Surrogate-model predictions

Formula; Functional; Remark; Result
cubic LaCd(110) on top of hexagonal Hf(0001); estimated r²SCAN+rVV10; -; work of separation (WoS) 2.5 J/m²
Fm-3m Co(100) on P63/mmc PtSb(10-10); estimated r²SCAN+rVV10; -; work of separation (WoS) 2.3 J/m²
Pm-3n W(100) on P21/m HfS3(001); estimated r²SCAN+rVV10; this method failed a lab check: work of separation; work of separation (WoS) 2.8 J/m²
tetragonal Zr2Ni(110) on top of trigonal SrSb2O6(11-20); estimated r²SCAN+rVV10; this method failed a lab check: work of separation; work of separation (WoS) 4.8 J/m²
Ti(0001) on MgCO3(10−14) (calcite structure); estimated r²SCAN+rVV10; this method failed a lab check: a work of adhesion's change between two substrates; interfacial cleavage energy 1.6 J/m²
hexagonal AuSn(10-10) on top of fcc Pt(110); estimated r²SCAN+rVV10; -; work of separation (WoS) 3.2 J/m²
fcc Co(111) on top of monoclinic ScNbO4(010); estimated r²SCAN+rVV10; this method failed a lab check: work of separation; work of separation (WoS) 1.1 J/m²
cubic V3Sb(100) on top of fcc Ag(111); estimated r²SCAN+rVV10; -; work of separation (WoS) 2.2 J/m²